Estimated by a model fitted to DFT

zirconium oxide (space group P21/c, monoclinic), interstitial tin (Sn(i)) diffusion, monoclinic, q = +2 / ML-estimated HSE06 / migration barrier: 2.36 eV
wurtzite GaN (space group P63mc), Ge on Ga's site next to Zn on Ga's site / estimated HSE06 / E_b for E_F at midgap (positive means attraction): 0.52 eV
LiTaO3 (space group R3c), Ni migration by the interstitial mechanism, rhombohedral, charge +1 / ML-r²SCAN / migration barrier: 1.12 eV
HfO2 (space group Pca21), vacancy of O next to interstitial Fe / ML-predicted HSE06 / E_b for Vac(O)^2- + Fe(i)^2- ⇌ (Vac(O)-Fe(i))^4- (positive means attraction): 0.99 eV
tungsten disulphide (space group P63/mmc, hexagonal), interstitial chromium (Cr(i)) diffusion, bulk 2H, q = 0 / ML-HSE06 / migration barrier: 1.03 eV
4H-SiC (space group P63mc), H on C's site next to Re on C's site / estimated HSE06 (remark: shallow levels aren't counted) / charge-state transition level (+/0) referenced to the VBM: 1.68 eV
IGZO (space group P2/m, monoclinic), nearest-neighbor N(i)–Si(Zn) pair, alloy in an ordered configuration / estimated HSE06 (remark: shallow levels aren't counted) / charge-state transition level (3+/2+) referenced to the VBM: 0.78 eV
zinc-blende InP (space group F-43m), S on P's site next to interstitial P / ML-predicted HSE06 (remark: shallow levels aren't counted) / charge-state transition level (+/0) referenced to the VBM: 0.52 eV
α-aluminium oxide (space group R-3c, rhombohedral), nearest-neighbor Vac(O)–Ta(Al) pair / ML-HSE06 / E_b for Ta(Al)^0 + Vac(O)^0 ⇌ (Ta(Al)-Vac(O))^0 (positive means attraction): 1.8 eV
cobalt disilicide (space group Fm-3m, cubic), vacancy-mediated tantalum diffusion on the silicon sublattice, fluorite-type / ML-estimated r²SCAN / migration barrier: 2.26 eV
diamond cubic silicon (space group Fd-3m, cubic), nearest-neighbor Li(i)–I(Si) pair / ML-estimated HSE06 (remark: shallow levels aren't counted) / charge-state transition level (+/0) referenced to the VBM: 0.86 eV
zirconium orthosilicate (space group I41/amd, tetragonal), nearest-neighbor O(i)–Ti(Si) pair / ML-HSE06 (remark: shallow levels aren't counted) / charge-state transition level (0/2-) referenced to the VBM: 3.01 eV
tetragonal strontium titanium oxide (space group I4/mcm, tetragonal), nearest-neighbor Sn(Ti)–As(O) pair / estimated HSE06 (remark: shallow levels aren't counted) / charge-state transition level (3+/+) referenced to the VBM: 1.68 eV
yttrium trifluoride (space group Pnma, orthorhombic), interstitial selenium (Se(i)) diffusion, orthorhombic, q = +6 / estimated r²SCAN / migration barrier: 2.56 eV
HZO (space group Pc, monoclinic), nearest-neighbor Si(Zr)–F(O) pair, alloy in an ordered configuration / ML-HSE06 (remark: shallow levels aren't counted) / charge-state transition level (-/3-) referenced to the VBM: 5.24 eV
zinc(II) selenide (space group F-43m, cubic), vacancy-mediated tin diffusion on the zinc sublattice, zinc-blende, q = -2 / estimated r²SCAN / migration barrier: 1.62 eV
anatase TiO2 (space group I41/amd), C on O's site next to Ga on Ti's site / ML-estimated HSE06 / E_b for C(O)^4+ + Ga(Ti)^- ⇌ (C(O)-Ga(Ti))^3+ (positive means attraction): 1.3 eV
rhombohedral LaAlO3 (space group R-3c), Ge on La's site next to Zr on Al's site / estimated HSE06 / E_b for neutral defects (positive means attraction): 2.67 eV
carbon (space group Fd-3m, cubic), nearest-neighbor Cu(i)–Vac(C) pair / ML-predicted HSE06 / E_b for E_F at midgap (positive means attraction): 6.04 eV
ceria (cerium(IV) oxide) (space group Fm-3m, cubic), nearest-neighbor N(O)–Mo(Ce) pair / surrogate HSE06 / E_b for Mo(Ce)^2+ + N(O)^2+ ⇌ (Mo(Ce)-N(O))^4+ (positive means attraction): 0.26 eV
zinc(II) oxide (space group P63mc, hexagonal), interstitial silver (Ag(i)) diffusion, wurtzite, q = +2 / surrogate r²SCAN / migration barrier: 0.55 eV
yttrium(III) oxide (space group Ia-3, cubic), vacancy-mediated chlorine diffusion on the oxygen sublattice, bixbyite, q = -1 / ML-predicted HSE06 / migration barrier: 3.04 eV
3C-gallium(III) phosphide, nearest-neighbor Vac(Ga)–S(P) pair / ML-predicted HSE06 / E_b for neutral defects (positive means attraction): 2.82 eV
hexagonal La2O3 (space group P-3m1), Cu on La's site next to Re on La's site / ML-predicted HSE06 (remark: shallow levels aren't counted) / charge-state transition level (+/0) referenced to the VBM: 1.99 eV
YOF (space group R-3m), Sb migration by the interstitial mechanism, rhombohedral, charge +1 / ML-estimated r²SCAN / migration barrier: 1.52 eV
hafnium orthosilicate (space group I41/amd, tetragonal), nearest-neighbor N(O)–Mg(Si) pair / surrogate HSE06 / E_b for Mg(Si)^- + N(O)^0 ⇌ (Mg(Si)-N(O))^- (positive means attraction): 1.52 eV
2H-aluminum nitride, nearest-neighbor Al(i)–B(Al) pair / ML-estimated HSE06 / E_b for neutral defects (positive means attraction): 2.57 eV
beta-silicon nitride, nearest-neighbor O(N)–As(N) pair / estimated HSE06 / E_b for As(N)^0 + O(N)^3- ⇌ (As(N)-O(N))^3- (positive means attraction): 0.96 eV
β-gallia (space group C2/m, monoclinic), nearest-neighbor Y(Ga)–Li(Ga) pair / ML-HSE06 (remark: shallow levels aren't counted) / charge-state transition level (0/-) referenced to the VBM: 1.58 eV
InGaAs2 (space group P-4m2, tetragonal), interstitial tungsten (W(i)) diffusion, ordered zinc-blende, q = +6 / surrogate r²SCAN / migration barrier: 2.03 eV
Si2N2O (space group Cmc21), interstitial Co next to interstitial H / ML-predicted HSE06 / E_b for Co(i)^+ + H(i)^- ⇌ (Co(i)-H(i))^0 (positive means attraction): 1.74 eV
2H-molybdenum(IV) sulfide (space group P63/mmc, hexagonal), nearest-neighbor O(i)–F(S) pair / estimated HSE06 (remark: shallow levels aren't counted) / charge-state transition level (0/-) under the CBM: 0.21 eV